Values estimated by a neural network for possibly hypothetical materials (not calculations).

langasite-type Ca3Ga3NbSi2O14 / ML-r²SCAN+rVV10 / effective mass of holes: 6 m0
Hf2RuIr (space group Fm-3m, cubic) / ML-r2SCAN / heat of formation: -0.9 eV/atom
β-AlGaO3–β-Al1.5In0.25Ga0.25O3 heterointerface on a (−201) β-In0.5Ga1.5O3 substrate / an ML model of a dielectric-dependent hybrid + SOC (remark: this method failed a lab check) / conduction band offset E_c(β-Al1.5In0.25Ga0.25O3) − E_c(β-AlGaO3): 0.2 eV
LaCr5Al7 (space group Imm2) / ML-r2SCAN / predicted bandgap: 0.0 eV
InxGa1−xAs (x = 0.6875)–Al0.6875Ga0.3125As0.75Sb0.25 heterointerface on a (001) In0.75Al0.25As substrate / ML-HSE06 + SOC (remark: this method failed a lab check) / conduction band offset E_c(Al0.6875Ga0.3125As0.75Sb0.25) − E_c(In0.6875Ga0.3125As): 1.0 eV
Tm2Mg2Hg (space group P4/mbm), (110) surface / ML-r2SCAN / work function φ: 3.6 eV
Ni3P (110) [I-4]/SnF4 (001) [I4/mmm] interface / ML-r²SCAN+rVV10 with HSE06 band edges (remark: this method failed a lab check) / electron injection barrier: 0.1 eV
MgZr11O20 (space group Cm, monoclinic) / ML-r²SCAN+U / rigidity modulus: 71 GPa
crystalline Pt3RuN4 on amorphous ZrO2 with 7 O/nm² between them / ML-r2SCAN (remark: a learned potential made the glass; this method failed a lab check) / eWF: 5.5 eV
Co2GeO4 (space group I-42d, tetragonal), Ge vacancy diffusion, ion charge: 2, path: the easiest / ML-r²SCAN on a learned potential's paths / E_m: 1.6 eV
P2O5-SrO-HfO2 glass (39.9 mol% P2O5 and 16.8 mol% HfO2, balance SrO) / ML-r²SCAN+rVV10 (remark: a learned potential made the glass) / modulus of elasticity in tension: 53 GPa
Na2Te (space group Pnma, orthorhombic) / ML-r²SCAN+rVV10 / bulk elastic modulus: 21 GPa
amorphous P15S41Se44 / ML-r²SCAN with HSE06's shift (remark: a learned potential made the glass; this method failed a lab check) / predicted Tauc optical gap: 1.9 eV
MgSiSe3 (space group Fddd, orthorhombic) / ML-r2SCAN / high-frequency dielectric constant ε_∞ (r2SCAN): 5.5
LiBe2AlSe4 (space group I-4) / ML-r2SCAN / rigidity modulus: 35 GPa
Ir3ZnP12 (space group R-3, rhombohedral) / ML-r2SCAN / heat of formation: -0.5 eV/atom
K2CuAg2MoCl9 (space group P21, monoclinic) / ML-r²SCAN+U+rVV10 / effective mass of holes: 2.8 m0
MgTe2 (100) [Pa-3]/GaS (0001) [P63/mmc] stack, coincidence cell 2 / ML-r²SCAN+rVV10 with HSE06 band edges / valence band offset E_v(MgTe2) − E_v(GaS): 0.6 eV
ordered NiGe0.5Si1.5 (space group P4/nmm, tetragonal) / ML-r2SCAN / plasma energy ħω_p: 5.6 eV
LiHP2O6 (space group C2/c) / ML-r2SCAN / effective mass of holes: 9 m0
(001)-oriented Ni7Ge3 surface (space group C2/m, monoclinic) / ML-r2SCAN / γ_surf: 1.7 J m-2
film of ScNi on CdTe (110) / ML-r2SCAN / interface energy: -0.2 J m-2
(010)-oriented YTb3N4 surface (space group P2/c, monoclinic), from the bulk band edges / ML-r2SCAN (remark: 4f levels left out) / ionization potential (IP): 3.1 eV
ZnCd2S3 (space group Cc), S on Cd's site, in the growth that favours it most / ML-r²SCAN+rVV10 with HSE06 band edges (remark: further charges may be stable) / ΔH_f (E_F = E_VBM + E_g/2): 2.2 eV
Al0.625Ga0.375As0.4375P0.5625–Si1−xGex (x = 0.6875) heterointerface on a (001) GaAs substrate / ML-HSE06 + SOC (remark: this method failed a lab check) / valence band offset E_v(Al0.625Ga0.375As0.4375P0.5625) − E_v(Si0.3125Ge0.6875): -0.9 eV
(031)-oriented Ba2Sb2O7 surface (space group Imma, orthorhombic) / ML-r²SCAN+rVV10 / γ_surf: 1.3 J m-2
γ-Ni, W at infinite dilution / ML-r2SCAN / dissolution energy from the elemental solute: -0.1 eV
NiV5O12 (space group P1, triclinic) / ML-HSE06 / optical dielectric constant: 5.3
Ni9Ga2Na (space group P4/mmm, tetragonal) / ML-r2SCAN / heat of formation: -0.1 eV/atom
(101)-oriented Li2MgSiSe4 surface (space group I-4, tetragonal) / ML-r2SCAN / γ_surf: 0.5 J m-2
Hf0.68B0.21Si0.11O1.76N0.09 glass / ML-r²SCAN with HSE06's shift (remark: a learned potential made the glass; this method failed a lab check) / predicted Tauc optical gap: 5.1 eV
Tl8PbInTe6 (space group I4/m), Pb and In on each other's sites, charge: 0 / ML-r2SCAN / energy cost of swapping two nearby atoms: 0.0 eV